Calculated results with some random noise added

monoclinic hafnium dioxide, defect pair of a S substitutional on O and an Y substitutional on Hf (S$_{O}$–Y$_{Hf}$) by approximate HSE06 (remark: the host may rearrange around S_O–Y_Hf(+5); S_O–Y_Hf(+5) may not be converged; a level of S_O–Y_Hf may be missing) -> transition level above valence band (+5/+3) 1.41 eV